Surrogate-model predictions

## monoclinic HfO2 [P21/c], complex of an Al_Hf substitution and an O_i interstitial
estimated HSE06 results
remark: shallow levels aren't counted
(0/-1) level measured from the valence band maximum: 1.48 eV